The following values are all machine-learning estimates of the named functional's results, rather than calculations or measurements. Some random noise has been added.

The entry for one bismuth atom in place of a host Ge atom at the Ge(111) face beneath a layer of ScIr2 (relaxed from COD 2310175) (remark: an idealized interface) records the ML-predicted DFT (r2SCAN) minimum segregation energy (interface minus semiconductor interior, at the most favourable site) as about -1.7 eV.
System: the S-Hf pair (S_Ge–Hf_i) in diamond-cubic germanium (Fd-3m, No. 227); functional: ML-predicted hybrid DFT (HSE06); binding energy (isolated defects minus complex) for neutral defects: 2.3 eV.
Applied to diamond cubic elemental silicon (No. 227) containing the zirconium interstitial attached to a vacancy whose nearest neighbours include four Ga, ML-predicted hybrid DFT (HSE06) gives the incremental binding energy (separate cluster and interstitial minus the combined complex, all neutral) as 2.1 eV.
ML-predicted DFT (r2SCAN) predicts the work of separation (relaxed, with the impurity staying on whichever surface gives the lower energy) for Au(111) in contact with RuO2(101) across an interface containing 7.2 atoms of chlorine per square nanometre (remark: not checked against measurements) to be 0.4 J m-2.
The predicted Eb (positive = bound) for neutral pair from neutral constituents for Zn in an interstitial position neighboring substitutional F (Znᵢ–F_Si) in silicon, using ML-predicted hybrid DFT (HSE06), is 3.3 eV.
Method: ML-predicted DFT (r2SCAN); property: interface segregation energy (referenced to the dopant inside the semiconductor, negative if the best interface site attracts it); structure: chromium at an interstitial site at the plane of contact between Ni3Ge and Si(100) (remark: an idealized interface); value: -1.78 eV.
In the ML-predicted hybrid DFT (HSE06) description of the Be–Hf complex (Be_Ge–Hf_Ge) in zincblende SiGe (F4̄3m, No. 216, atomically ordered alloy), the binding energy (neutral defects, positive means attraction) is about 0.2 eV.
ML-predicted hybrid DFT (HSE06) E_b for neutral defects (positive means attraction) for Sb on Se's site next to interstitial Cu in zinc-blende ZnSe (F-43m): 2.41 eV.
Property: binding energy (positive if they attract) (between neutral defects); system: the (Auᵢ + Clᵢ) complex in ZB indium phosphide; ML-predicted hybrid DFT (HSE06) value: 1.3 eV.
Within ML-predicted r2SCAN+rVV10, the separation energy per unit area (after relaxation, impurity kept on the side that minimizes the energy) for the Ag(001)/TaSi2(11-21) boundary decorated with 11.3 atoms of hydrogen per square nanometre (remark: this method has passed no lab check, and failed one on pairs that react) comes to 1.45 J m-2.
Applied to Cd on Sc's site next to Te on O's site in cubic Sc2O3 (Ia-3), ML-predicted hybrid DFT (HSE06) gives the association energy for neutral pair from neutral constituents (isolated defects minus complex) as about 1.7 eV.
When an interstitial vanadium atom neighboring substitutional P on the Ge site in rutile GeO$_2$ is treated with ML-predicted hybrid DFT (HSE06), the pair binding energy (neutral defects, energy released on pairing) is about 1.9 eV.
